Estimates for ideal, clean interfaces

ML-r2SCAN+rVV10 gives the PtCoO₂(112̄0)/Be(0001) interface (remark: this method has passed no lab check, and failed one on pairs that react) a work of separation of 3.11 J/m².
ML-r2SCAN+rVV10 gives an I4/mmm K₂MgH₄(001)/F4̄3m VFeSb(100) junction a work of separation of 1.12 J/m².
ML-r2SCAN+rVV10 predicts that a Pm3̄n Nb₃Sn(110)/F4̄3m ZnS(110) junction (remark: this method failed a lab check: work of separation) has a work of separation of 2.6 J/m².
ML-r2SCAN+rVV10 gives the LiCl(110)/Ce(111) interface (remark: this method failed a lab check: a work of adhesion's change between two substrates) a work of separation of 0.71 J/m².
ML-r2SCAN+rVV10 gives P4/nmm BiOI(001) on P42/ncm AuBr(001) a work of separation of 0.25 J/m².
ML-r2SCAN+rVV10 gives a P6̄m2 WC(101̄0)/Pnma PtGe(011) junction a work of separation of 2.41 J/m².
ML-r2SCAN+rVV10 gives P4/mmm FePt(101) on I41/a BaMoO4(101) (remark: this method failed a lab check: work of separation) a work of separation of 0.55 J/m².
ML-r2SCAN+rVV10 gives a P4/mmm TiAlN₂(001) [rock salt (100)]/P4̄m2 HgCdTe₂(001) [zincblende (100)] junction (remark: this method failed a lab check: work of separation) a work of separation of 1.09 J/m².
ML-r2SCAN+rVV10 gives a Pm3̄m TiRu(110)/I4/m Ti₄O₅(100) junction a work of separation of 3.21 J/m².
ML-r2SCAN+rVV10 gives a Fm3̄m Pt(111)/Pnma Sr₃GeO(010) junction (remark: this method failed a lab check: work of separation) a work of separation of 2.16 J/m².
ML-r2SCAN+rVV10 gives a Pm3̄n Mo₃Ge(111)/P3̄m1 Nd₂O₂Se(0001) junction (remark: this method failed a lab check: work of separation) a work of separation of 2.16 J/m².
ML-r2SCAN+rVV10 predicts that an I4̄2m Cu₂ZnGeSe₄(001)/Fm3̄m AgCl(100) junction has a work of separation of 0.67 J/m².
ML-r2SCAN+rVV10 predicts that a Fm3̄m CaTe(100)/I4̄ BAsO₄(100) junction has a work of separation of 0.49 J/m².
ML-r2SCAN+rVV10 predicts that a Fm3̄m YH₂(110)/P6₃/mmc ZrNi₃(0001) junction has a work of separation of 2.11 J/m².
ML-r2SCAN+rVV10 gives a P4/mcc TaTe₄(100)/C2/m Pt₃Si(111̄) junction a work of separation of 1.3 J/m².
ML-r2SCAN+rVV10 predicts that Pmmn Ag3Sn(001) on I4/mmm Rb2HgO2(110) (remark: this method failed a lab check: work of separation) has a work of separation of 0.62 J/m².
ML-r2SCAN+rVV10 predicts that a P4/mmm MnIr(101)/Pmmn Cu₃Sn(100) junction has a work of separation of 3.43 J/m².
ML-r2SCAN+rVV10 gives a Pm3̄n Nb₃Sn(110)/I4/mmm La₂BiO₂(101) junction a work of separation of 2.42 J/m².
ML-r2SCAN+rVV10 predicts that a Pnnm Pd₂B(101)/P6/mmm BaAg₅(0001) junction has a work of separation of 2.41 J/m².
ML-r2SCAN+rVV10 gives an I4/mmm VNi₃(101)/R3̄c TeO₃(0001) junction (remark: this method failed a lab check: work of separation) a work of separation of 6.23 J/m².
ML-r2SCAN+rVV10 predicts that the Nb₂O₅(111)/Sc(0001) interface (remark: this method failed a lab check: a work of adhesion's change between two substrates) has a work of separation of 3.64 J/m².
ML-r2SCAN+rVV10 predicts that an I4₁/a SrMoO₄(001)/Pm3̄m K₃OI(100) junction has a work of separation of 1.04 J/m².
ML-r2SCAN+rVV10 gives an I4/mmm CaO₂(001)/P2₁/m PbTi₃O₇(001) junction a work of separation of 0.91 J/m².
ML-r2SCAN+rVV10 gives a F4̄3m NbRuSb(110)/F4̄3m CdS(110) junction a work of separation of 1.82 J/m².
ML-r2SCAN+rVV10 predicts that a Cmc2₁ MoP₂(111)/P3̄1c Ti₆O(0001) junction has a work of separation of 4.42 J/m².
ML-r2SCAN+rVV10 gives a Pbam Ti₉Se₂(010)/P6₃/mmc Ti₃Al(0001) junction a work of separation of 3.09 J/m².
ML-r2SCAN+rVV10 gives a Pm3̄m YbIn(110)/P4/mmm PdHg(110) junction a work of separation of 2.15 J/m².
ML-r2SCAN+rVV10 predicts that Fm-3m CoSi2(111) on P-3m1 CaMg2As2(10-11) (remark: this method failed a lab check: work of separation) has a work of separation of 1.03 J/m².
ML-r2SCAN+rVV10 predicts that a R3̄m RbSmO₂(0001)/I4₁/a SrAu₂O₄(100) junction has a work of separation of 0.94 J/m².
ML-r2SCAN+rVV10 predicts that a Pnma ZrGe(001)/Cmce CoGe₂(110) junction has a work of separation of 2.58 J/m².
ML-r2SCAN+rVV10 predicts that a F4̄3m BeS(110)/P2₁/c Bi₂O₃(010) junction has a work of separation of 0.43 J/m².
ML-r2SCAN+rVV10 gives a P3̄1m Ta₂N(0001)/P4₂/mnm FeGa₃(111) junction (remark: this method failed a lab check: work of separation) a work of separation of 4.02 J/m².